{"formula": "Sc5TiSiNiC4", "sg": "P3m1", "case": "(11-20) surface", "xc": "ML-RPBE", "ΔE_H (RPBE) [eV]": -0.99}
{"formula": "Al₃Cd₄Sn₂AsS₁₁", "sg": "No. 6", "case": "(1 0 2̄)-oriented surface", "xc": "ML-RPBE", "ΔE_N (RPBE) [eV]": 1.26}
{"formula": "Fe₅Ir₄", "sg": "No. 139", "case": "(3 0 1)-oriented surface", "xc": "ML-RPBE", "ΔE_H (RPBE) [eV]": -0.52}
{"formula": "LuCaGaO₄", "sg": "No. 160", "case": "(112̄0)-oriented surface", "xc": "an ML model of the study of adsorption in HSE06 (starting from r²SCAN's structures)", "HSE06 ΔE_ads(F) [eV]": 0.70}
{"formula": "FeMg₃", "sg": "No. 221", "case": "(1 1 1)-oriented surface", "xc": "ML-RPBE", "ΔE_S (RPBE) [eV]": -2.10}
{"formula": "Zr₄GaC₃", "sg": "No. 194", "case": "(0001)-oriented surface", "xc": "an ML model of the study of adsorption in HSE06 (starting from r²SCAN's structures)", "HSE06 ΔE_ads(H) [eV]": -1.51}
{"formula": "PoTe12Pt16", "sg": "I-43m", "case": "(111) surface", "xc": "ML-RPBE", "ΔE_H (RPBE) [eV]": -0.18}
{"formula": "Lu₂Ni₂Mo", "sg": "No. 71", "case": "(0 1 3)-oriented surface", "xc": "an ML model of the study of adsorption in HSE06+D4 (starting from r²SCAN's structures)", "HSE06-D4 adsorption energy of CH₃ [eV]": -0.26}
{"formula": "GeHfO₃", "sg": "No. 62", "case": "(1 2 1)-oriented surface", "xc": "an ML model of the study of adsorption in HSE06 (starting from r²SCAN's structures)", "energy of adsorption of CO from the Heyd–Scuseria–Ernzerhof (HSE06) functional [eV]": -0.43}
{"formula": "CeSCl", "sg": "Pnma", "case": "(101) surface", "xc": "an ML model of the study of adsorption in HSE06+D4 (starting from r²SCAN's structures)", "HSE06-D4 adsorption energy of OH [eV]": -0.39}
{"formula": "Te₈Pd₅Pt₅", "sg": "No. 10", "case": "(0 0 1)-oriented surface", "xc": "ML-DFT-r2SCAN", "r²SCAN adsorption energy of O [eV]": 1.96}
{"formula": "K₃LiMgNiAs₂S₂", "sg": "No. 17", "case": "(1 0 0)-oriented surface", "xc": "an ML model of the study of adsorption in HSE06 (starting from r²SCAN+rVV10's structures)", "HSE06 ΔE_ads(O) [eV]": 0.50}
{"formula": "Gd₄ZrTa₂AlN₃", "sg": "No. 35", "case": "(2 0 1)-oriented surface", "xc": "ML-RPBE", "RPBE-calculated adsorption energy E_ads for H₂O [eV]": -0.86}
{"formula": "Nb₈GaN₇As₈", "sg": "No. 8", "case": "(0 0 1)-oriented surface", "xc": "ML-DFT-r2SCAN", "r²SCAN adsorption energy of H [eV]": -0.35}
{"formula": "MoSn₂", "sg": "No. 139", "case": "(0 0 1)-oriented surface", "xc": "an ML model of the study of adsorption in HSE06 (starting from r²SCAN's structures)", "HSE06 ΔE_ads(O) [eV]": 0.69}
{"formula": "YGa₂", "sg": "No. 63", "case": "(0 2 1)-oriented surface", "xc": "ML-RPBE", "ΔE_Cl (RPBE) [eV]": -1.75}
{"formula": "PbHf₂O₅", "sg": "No. 63", "case": "(1 1 0)-oriented surface", "xc": "ML-DFT-r2SCAN", "r2SCAN-calculated adsorption energy E_ads for H₂O [eV]": -0.79}
{"formula": "InCu₃", "sg": "No. 194", "case": "(101̄2)-oriented surface", "xc": "an ML model of the study of adsorption in HSE06 (starting from r²SCAN's structures)", "HSE06 ΔE_ads(H) [eV]": -0.21}
{"formula": "SrSc₂Pt₃", "sg": "No. 62", "case": "(1 0 2)-oriented surface", "xc": "ML-DFT-r2SCAN", "r2SCAN-calculated adsorption energy E_ads for NH₂ [eV]": -1.36}
{"formula": "W₃SnC₂", "sg": "No. 194", "case": "(101̄0)-oriented surface", "xc": "an ML model of the study of adsorption in HSE06 (starting from r²SCAN's structures)", "energy of adsorption of NH₃ from the Heyd–Scuseria–Ernzerhof (HSE06) functional [eV]": -1.08}
{"formula": "Fe3Pd5", "sg": "Cmmm", "case": "(221) surface", "xc": "ML-RPBE", "RPBE-calculated adsorption energy E_ads for CO [eV]": -1.06}
{"formula": "KGe3AsP2", "sg": "Pmc21", "case": "(100) surface", "xc": "ML-DFT-r2SCAN", "r²SCAN adsorption energy of F [eV]": -0.82}
{"formula": "V₂Cr₃Si", "sg": "No. 194", "case": "(112̄0)-oriented surface", "xc": "ML-RPBE", "ΔE_F (RPBE) [eV]": -1.98}
{"formula": "FeNiB", "sg": "No. 69", "case": "(0 1 0)-oriented surface", "xc": "an ML model of the study of adsorption in HSE06 (starting from r²SCAN's structures)", "HSE06 ΔE_ads(S) [eV]": -2.16}
{"formula": "CaOs5Si2", "sg": "Cm", "case": "(101) surface", "xc": "an ML model of the study of adsorption in HSE06 (starting from r²SCAN's structures)", "energy of adsorption of CO from the Heyd–Scuseria–Ernzerhof (HSE06) functional [eV]": -2.67}
{"formula": "Sr₂SnSe₅", "sg": "No. 18", "case": "(0 0 1)-oriented surface", "xc": "an ML model of the study of adsorption in HSE06+D4 (starting from r²SCAN's structures)", "adsorption energy of chlorine from HSE06 with the D4 dispersion correction [eV]": -0.41}
{"formula": "yttrium monophosphide (YP)", "sg": "No. 194", "case": "(101̄0)-oriented surface", "xc": "an ML model of the study of adsorption in HSE06+D4 (starting from r²SCAN's structures)", "HSE06-D4 adsorption energy of H₂O [eV]": -0.93}
{"formula": "HfNbC₂", "sg": "No. 166", "case": "(101̄4)-oriented surface", "xc": "ML-RPBE", "ΔE_N (RPBE) [eV]": 0.29}
{"formula": "BaRh2P2", "sg": "I4/mmm", "case": "(103) surface", "xc": "an ML model of the study of adsorption in HSE06 (starting from r²SCAN's structures)", "HSE06 ΔE_ads(O) [eV]": -0.37}
{"formula": "Pt₅Cu₇", "sg": "No. 21", "case": "(0 2 1)-oriented surface", "xc": "ML-RPBE", "ΔE_O (RPBE) [eV]": 1.07}
{"formula": "Cs₂IrO₃", "sg": "No. 12", "case": "(1 0 1̄)-oriented surface", "xc": "ML-RPBE", "ΔE_H (RPBE) [eV]": -0.37}
{"formula": "CaPdAs", "sg": "No. 187", "case": "(0001)-oriented surface", "xc": "ML-RPBE", "RPBE-calculated adsorption energy E_ads for CH₃ [eV]": 0.59}